Values estimated by a neural network

formula, space group, method, result
HfAu4Pd, "Cmmm, no. 65", ML-r²SCAN, interband ε2 at 1.25 eV 23.2
CsGa14Cu7Sb7, "P-6m2, no. 187", ML-r²SCAN, solar absorptivity of the opaque material 32.9 %